Values estimated by a neural network for known or invented materials (not calculations):

ML-r2SCAN with HSE06's shift run on PbO-Ta2O5 glass (molar ratio 71.8:28.2) (remark: a learned potential made the glass; this method failed a lab check) finished: estimated optical band gap Eg from the Tauc plot = 3.72 eV
ML-r2SCAN with HSE06's shift run on Se79Ge14S7 glass (remark: a learned potential made the glass; this method failed a lab check) finished: estimated optical band gap Eg from the Tauc plot = 1.67 eV
ML-r2SCAN with HSE06's shift run on amorphous Al35Nb34Mg23Hf8 oxide (remark: a learned potential made the glass; this method failed a lab check) finished: estimated optical band gap Eg from the Tauc plot = 4.49 eV
ML-r2SCAN with HSE06's shift run on TiO2-ZrO2-Ta2O5 glass (molar ratio 50.3:32.7:17) (remark: a learned potential made the glass; this method failed a lab check) finished: estimated optical band gap Eg from the Tauc plot = 4.27 eV
ML-r2SCAN with HSE06's shift run on amorphous Sb40Te12Se36S12 (remark: a learned potential made the glass; this method failed a lab check) finished: estimated optical band gap Eg from the Tauc plot = 1.20 eV
ML-r2SCAN with HSE06's shift run on amorphous Ge42Te40Se18 (remark: a learned potential made the glass; this method failed a lab check) finished: estimated optical band gap Eg from the Tauc plot = 0.53 eV
ML-r2SCAN with HSE06's shift run on amorphous B52Y29Si19 oxynitride with 60% N (remark: a learned potential made the glass; this method failed a lab check) finished: estimated optical band gap Eg from the Tauc plot = 4.21 eV
ML-r2SCAN with HSE06's shift run on Ge43S37In11Te9 glass (remark: a learned potential made the glass; this method failed a lab check) finished: estimated optical band gap Eg from the Tauc plot = 0.56 eV
ML-r2SCAN with HSE06's shift run on Al2O3-PbO glass (molar ratio 65.3:34.7) (remark: a learned potential made the glass; this method failed a lab check) finished: estimated optical band gap Eg from the Tauc plot = 4.06 eV
ML-r2SCAN with HSE06's shift run on HfO2-SiO2-ZrO2-Ta2O5 glass (molar ratio 81.6:12.2:4.1:2) (remark: a learned potential made the glass; this method failed a lab check) finished: estimated optical band gap Eg from the Tauc plot = 5.35 eV
ML-r2SCAN with HSE06's shift run on S76Sn24 glass (remark: a learned potential made the glass; this method failed a lab check) finished: estimated optical band gap Eg from the Tauc plot = 1.54 eV
ML-r2SCAN with HSE06's shift run on Al2O3-HfO2-Ta2O5 glass (molar ratio 56.8:30.5:12.7) (remark: a learned potential made the glass; this method failed a lab check) finished: estimated optical band gap Eg from the Tauc plot = 5.14 eV